Properties predicted by machine learning for real and hypothetical materials.

With ML-HSE06, we obtain for BiRb5Se5 [#25] a predicted band gap of 1.57 eV.

With ML-HSE06, we obtain for Nb2TaSr6As3S18 [#35] a predicted band gap of 2.18 eV.

Calculations on F14H8Sn2Se14 [#145] with ML-HSE06 yield a predicted band gap of 1.73 eV.

With ML-DD-RSH-CAM with spin-orbit coupling, we obtain for Pb4Ag8SrMg3S16 [#22] a predicted band gap of 1.00 eV.

With ML-HSE06, we obtain for Hf3N2Bi [#194] a predicted band gap of 0.00 eV.

With ML-HSE06, we obtain for PaMg2Na3Se6 [#12] a predicted band gap of 2.76 eV.

With ML-HSE06, we obtain for Ge3MoO9 [#1] a predicted band gap of 4.20 eV.

Calculations on KLaNb2O7 [Amm2] with ML-HSE06 yield a predicted band gap of 3.37 eV.

Calculations on K6Na2MnMo6O24·12H2O [R-3m] with ML-HSE06 yield a predicted band gap of 4.21 eV.

With ML-HSE06, we obtain for Cr3AlMn2S8 [#166] a predicted band gap of 2.38 eV.

Calculations on In8Bi7YO24 [#58] with ML-G0W0 with spin-orbit coupling yield a predicted band gap of 3.81 eV.

Calculations on Ag3Be4LiB4O12 [#2] with ML-DD-RSH-CAM with spin-orbit coupling yield a predicted band gap of 5.50 eV.

With ML-DD-r²SCANH with spin-orbit coupling, we obtain for Bi2Ge2Se7 [#19] a predicted band gap of 1.81 eV.

Calculations on Tl3LaO6 [P21/m] with ML-GW (G₀W₀@r²SCAN) yield a predicted band gap of 1.25 eV.

With ML-HSE06, we obtain for Al6Ca4PoO12 [#217] a predicted band gap of 3.74 eV.

With ML-HSE06, we obtain for In2Ce2O5S2 [#139] a predicted band gap of 1.88 eV.

With ML-HSE06, we obtain for ordered Sc0.8In0.2N [#129] a predicted band gap of 0.70 eV.

Calculations on KPaTe2Cl [P21/m] with ML-HSE06 yield a predicted band gap of 2.22 eV.

Calculations on Ta7PbO19 [#3] with ML-HSE06 yield a predicted band gap of 1.88 eV.

With ML-HSE06, we obtain for NpAgI6 [#2] a predicted band gap of 0.63 eV.

Calculations on CrAlMgS4 [#4] with an ML model of an optimally tuned hybrid with spin-orbit coupling yield a predicted band gap of 3.11 eV.

With ML-HSE06, we obtain for BaCo3C4S12 [#1] a predicted band gap of 1.18 eV.

With ML-HSE06, we obtain for AuCuBa2Sb2 [#187] a predicted band gap of 0.05 eV.

Calculations on Li4Cr2Si3O10 [C2/c] with ML-HSE06 yield a predicted band gap of 3.81 eV.